Formula & Method & Remark & W_sep [J/m^2] \\
\hline
rhombohedral YOF(0001) on a hexagonal Ru(0001) substrate, fit 3 & ML-r2SCAN+rVV10 & this method failed a lab check & 0.72 \\
cubic Ti2C(100) on a TiO2(101) [I41/amd] substrate & ML-r2SCAN+rVV10 & this method failed a lab check & 2.43 \\
hexagonal BaAg5(11-21) on a cubic BaTe(100) substrate & ML-r2SCAN+rVV10 & this method failed a lab check & 0.70 \\
hexagonal CuS(0001) on a tetragonal BaTe3(100) substrate & ML-r2SCAN+rVV10 & this method failed a lab check & 0.67 \\
fcc Pt(111) on a hexagonal ZnO(10-10) substrate & ML-r2SCAN+rVV10 & this method failed a lab check & 1.83 \\
bcc Li(111) on a cubic AgBr(110) substrate, fit 2 & ML-r2SCAN+rVV10 & this method failed a lab check & 1.75 \\
R-3 ZnSnF6(01-12) on I41/amd ScVO4(110) & ML-r2SCAN+rVV10 & this method failed a lab check & 0.98 \\
R-3m RbDyS2(10-14) on I-42m Cu2CdSnTe4(101) & ML-r2SCAN+rVV10 & this method failed a lab check & 0.49 \\
trigonal TiTe2(0001) on a β-Lu2Si2O7(110) substrate & ML-r2SCAN+rVV10 & this method failed a lab check & 0.34 \\
monoclinic Nb2Se(001) on an α-MoGe2(101) substrate & ML-r2SCAN+rVV10 & this method failed a lab check & 1.74 \\
tetragonal ZrSiSe(001) on an orthorhombic Pt2Ge3(201) substrate, fit 4 & ML-r2SCAN+rVV10 & this method failed a lab check & 0.69 \\
cubic DyH2(111) on a hexagonal Tc(0001) substrate & ML-r2SCAN+rVV10 & this method failed a lab check & 2.63 \\
trigonal AgScSe2(0001) on a cubic YSe(100) substrate & ML-r2SCAN+rVV10 & this method failed a lab check & 1.28 \\
cubic TiC(100) on a tetragonal AgInS2(101) substrate & ML-r2SCAN+rVV10 & this method failed a lab check & 0.84 \\
P-62m Pd2Si(10-10) on Pnma CuSbS2(001) & ML-r2SCAN+rVV10 & this method failed a lab check & 1.27 \\
Fm-3m Ag(100) on P63/mmc Mg(0001) & ML-r2SCAN+rVV10 & this method failed a lab check & 1.84 \\
tetragonal FePt(100) on a cubic VN(100) substrate & ML-r2SCAN+rVV10 & this method failed a lab check & 2.65 \\
C15 MgCu2(111) on an orthorhombic Na2PtO2(011) substrate & ML-r2SCAN+rVV10 & this method failed a lab check & 1.07 \\
Fm-3m Cu(111) on I4/mmm SrO2(001) & ML-r2SCAN+rVV10 & this method failed a lab check & 1.67 \\
cubic CaO(100) on a K3TeO(100) [Pm-3m] substrate & ML-r2SCAN+rVV10 & this method failed a lab check & 0.47 \\
P63/mmc Zn(0001) on Fm-3m SrF2(111) & ML-r2SCAN+rVV10 & this method failed a lab check & 0.38 \\
cubic Sr3SnO(100) on a C15 NdPt2(100) substrate & ML-r2SCAN+rVV10 & this method failed a lab check & 2.15 \\
C2/m Ni3Sn4(001) on Im-3m Fe(110) & ML-r2SCAN+rVV10 & this method failed a lab check & 3.12 \\
cubic MgAg(110) on a cubic Cu3VS4(110) substrate & ML-r2SCAN+rVV10 & this method failed a lab check & 1.13 \\
rhombohedral Pt2Te3(0001) on an orthorhombic MgB4(101) substrate & ML-r2SCAN+rVV10 & this method failed a lab check & 1.06 \\
P6222 NbGe2(0001) on Fm-3m ZrO2(111) & ML-r2SCAN+rVV10 & this method failed a lab check & 1.20 \\
Pm-3m ScAl3(111) on F-43m BN(110) & ML-r2SCAN+rVV10 & this method failed a lab check & 1.27 \\
cubic CoSi(110) on a hexagonal Ru(10-10) substrate, fit 2 & ML-r2SCAN+rVV10 & this method failed a lab check & 4.61 \\
trigonal HfS2(0001) on a tetragonal La2Pd2O5(100) substrate & ML-r2SCAN+rVV10 & this method failed a lab check & 0.59 \\
cubic BaTe(100) on a ferroelectric orthorhombic HfO2(100) substrate & ML-r2SCAN+rVV10 & this method failed a lab check & 0.73 \\
monoclinic Nb6C5(11-1) on a cubic GaAs(110) substrate & ML-r2SCAN+rVV10 & this method failed a lab check & 1.91 \\
tetragonal ZnF2(100) on a hexagonal Pt2B(0001) substrate & ML-r2SCAN+rVV10 & this method failed a lab check & 0.87 \\